A fitted model's guesses:

amorphous 35.1Al2O3–50GeO2–14.9ZnO (mol%)
functional: ML-r2SCAN with HSE06's shift
remark: a learned potential made the glass; this method failed a lab check
predicted Tauc gap: 4.36 eV

amorphous Ta83Mo11Si6 oxide
functional: ML-r2SCAN with HSE06's shift
remark: a learned potential made the glass; this method failed a lab check
predicted Tauc gap: 4.36 eV

amorphous 23.5Bi2O3–45.7TiO2–30.9PbO (mol%)
functional: ML-r2SCAN with HSE06's shift
remark: a learned potential made the glass; this method failed a lab check
predicted Tauc gap: 3.41 eV

amorphous As21Sb12Se67
functional: ML-r2SCAN with HSE06's shift
remark: a learned potential made the glass; this method failed a lab check
predicted Tauc gap: 1.43 eV

amorphous Si18Te32Se50
functional: ML-r2SCAN with HSE06's shift
remark: a learned potential made the glass; this method failed a lab check
predicted Tauc gap: 1.08 eV

amorphous Ge45In16Se21W18
functional: ML-r2SCAN with HSE06's shift
remark: a learned potential made the glass; this method failed a lab check
predicted Tauc gap: 0.89 eV

amorphous 47HfO2–29TiO2–24ZrO2 (mol%)
functional: ML-r2SCAN with HSE06's shift
remark: a learned potential made the glass; this method failed a lab check
predicted Tauc gap: 4.33 eV

amorphous 49.7SiO2–14.3B2O3–26.1CaO–9.9Ta2O5 (mol%)
functional: ML-r2SCAN with HSE06's shift
remark: a learned potential made the glass; this method failed a lab check
predicted Tauc gap: 5.46 eV

a-Ge17S60Pb17Se6
functional: ML-r2SCAN with HSE06's shift
remark: a learned potential made the glass; this method failed a lab check
predicted Tauc gap: 2.01 eV

amorphous 20.5Ta2O5–28.9HfO2–26.5MgO–24.1SiO2 (mol%)
functional: ML-r2SCAN with HSE06's shift
remark: a learned potential made the glass; this method failed a lab check
predicted Tauc gap: 5.09 eV

amorphous Zr42Ti32Ba13Ga13 oxide
functional: ML-r2SCAN with HSE06's shift
remark: a learned potential made the glass; this method failed a lab check
predicted Tauc gap: 4.50 eV

a-Al35Sb22Nb43
functional: ML-r2SCAN with HSE06's shift
remark: a learned potential made the glass; this method failed a lab check
predicted Tauc gap: 2.40 eV

a-Si0.91Ti0.09O0.615N0.923
functional: ML-r2SCAN with HSE06's shift
remark: a learned potential made the glass; this method failed a lab check
predicted Tauc gap: 3.52 eV

amorphous 64Ta2O5–36La2O3 (mol%)
functional: ML-r2SCAN with HSE06's shift
remark: a learned potential made the glass; this method failed a lab check
predicted Tauc gap: 4.94 eV

a-Si0.79Ba0.14B0.07O1.174N0.434
functional: ML-r2SCAN with HSE06's shift
remark: a learned potential made the glass; this method failed a lab check
predicted Tauc gap: 5.35 eV

amorphous Si67La29Li4 oxide
functional: ML-r2SCAN with HSE06's shift
remark: a learned potential made the glass; this method failed a lab check
predicted Tauc gap: 6.54 eV